{"formula": "Si2ON2", "sg": "Aea2", "xc": "ML-r2SCAN meta-GGA", "G-modulus [GPa]": 102}